{"compound": "Bi3MgSc3Se8", "space_group": "R-3m", "method": "ML-DFT-r2SCAN", "spectral reflectance R(λ) at 450 nm [%]": 41.8}
{"compound": "Y-Pt-Ag-Al compound YPtAgAl₂", "space_group": "P4/nmm, tetragonal", "method": "ML-DFT-r2SCAN", "spectral reflectance R(λ) at 450 nm [%]": 44.2}
{"compound": "Mg5Ga6Cu", "space_group": "I4/mmm", "method": "ML-DFT-r2SCAN", "spectral reflectance R(λ) at 450 nm [%]": 78.0}
{"compound": "Mg-Zn-Ga compound MgZn₂Ga₅", "space_group": "Pbam, orthorhombic", "method": "ML-DFT-r2SCAN", "spectral reflectance R(λ) at 450 nm [%]": 88.4}
{"compound": "Ba-Ni-Os compound BaNi₂Os", "space_group": "R3̄m, rhombohedral", "method": "ML-DFT-r2SCAN", "spectral reflectance R(λ) at 450 nm [%]": 52.1}
{"compound": "Ca-La-In compound Ca₃LaIn₄", "space_group": "P4/mmm, tetragonal", "method": "ML-DFT-r2SCAN", "spectral reflectance R(λ) at 450 nm [%]": 61.3}
{"compound": "Co-Ni compound Co₂Ni₅", "space_group": "C2/c, monoclinic", "method": "ML-DFT-r2SCAN", "spectral reflectance R(λ) at 450 nm [%]": 66.4}
{"compound": "Cu₃S₂Sb₄Sc₆Se₁₂", "space_group": "P4̄2m, tetragonal", "method": "ML-DFT-r2SCAN", "spectral reflectance R(λ) at 450 nm [%]": 38.7}
{"compound": "Hf-Y-Sn compound Hf₅YSn₃", "space_group": "P6₃/mcm, hexagonal", "method": "ML-DFT-r2SCAN", "spectral reflectance R(λ) at 450 nm [%]": 47.2}
{"compound": "ScNi₂B₂ (scandium nickel boride)", "space_group": "I4/mmm, tetragonal", "method": "ML-DFT-r2SCAN", "spectral reflectance R(λ) at 450 nm [%]": 49.4}
{"compound": "RaLa₄Te₅ (radium lanthanum telluride)", "space_group": "P2₁/c, monoclinic", "method": "ML-r2SCAN+rVV10", "spectral reflectance R(λ) at 450 nm [%]": 15.5}
{"compound": "LuAu2Si2", "space_group": "I4/mmm", "method": "ML-DFT-r2SCAN", "spectral reflectance R(λ) at 450 nm [%]": 51.7}
{"compound": "FeGe₂In₃RhZn", "space_group": "P4mm, tetragonal", "method": "ML-DFT-r2SCAN", "spectral reflectance R(λ) at 450 nm [%]": 59.9}
{"compound": "Np₂MgGe₂ (neptunium magnesium germanide)", "space_group": "P4/mbm, tetragonal", "method": "ML-DFT-r2SCAN", "spectral reflectance R(λ) at 450 nm [%]": 45.9}
{"compound": "Au₁₀Ba₃Ir₃Mn₆Ni₆", "space_group": "R3m, rhombohedral", "method": "ML-DFT-r2SCAN", "spectral reflectance R(λ) at 450 nm [%]": 51.6}
{"compound": "Hf-Co-Zn compound HfCo₂Zn", "space_group": "P4/mmm, tetragonal", "method": "ML-DFT-r2SCAN", "spectral reflectance R(λ) at 450 nm [%]": 51.3}
{"compound": "Mn-Co-Ir-Al compound MnCoIrAl", "space_group": "F4̄3m, cubic", "method": "ML-DFT-r2SCAN", "spectral reflectance R(λ) at 450 nm [%]": 52.5}
{"compound": "Ca-Pd-Ga compound Ca₂PdGa₁₀", "space_group": "I4/mmm, tetragonal", "method": "ML-DFT-r2SCAN", "spectral reflectance R(λ) at 450 nm [%]": 62.0}
{"compound": "PtAu2Mg7", "space_group": "P3m1", "method": "ML-DFT-r2SCAN", "spectral reflectance R(λ) at 450 nm [%]": 67.9}
{"compound": "Fe3InGeTe2", "space_group": "Cmmm", "method": "ML-DFT-r2SCAN", "spectral reflectance R(λ) at 450 nm [%]": 47.2}
{"compound": "AsSi₃Y₅", "space_group": "P6₃/mcm, hexagonal", "method": "ML-DFT-r2SCAN", "spectral reflectance R(λ) at 450 nm [%]": 44.5}
{"compound": "Sr8PdN4", "space_group": "R-3m", "method": "ML-DFT-r2SCAN", "spectral reflectance R(λ) at 450 nm [%]": 28.3}
{"compound": "Ag₂₂Cr₃La₄Pd₁₅Zn₁₀", "space_group": "C2/m, monoclinic", "method": "ML-DFT-r2SCAN", "spectral reflectance R(λ) at 450 nm [%]": 53.3}
{"compound": "Ca-Zr-Hg compound Ca₂ZrHg₃", "space_group": "Cmmm, orthorhombic", "method": "ML-DFT-r2SCAN", "spectral reflectance R(λ) at 450 nm [%]": 52.0}